Properties predicted by machine learning for known or invented materials

Cu1 Mn1 Sn2 Te5 (space group C2/m, No. 12) was studied in ML-r2SCAN+rVV10, where its plasma frequency ω$_{p}$ equals 2.58 eV. Within ML-r2SCAN, from the Fermi surface, Co1 Si4 (space group P3$_{1}$21, No. 152) is found to have a direction-averaged plasma frequency of 1.99 eV.